Approximate values from a learned model for known or invented materials.

anti-PbCl2-type caesium selenide by ML-HSEsol -> static dielectric constant ε0 9
rhombohedral Sr7Y6F31 (#146), neutral V_F, F-rich by ML-DFT (r2SCAN) -> defect formation enthalpy ΔHf 5.9 eV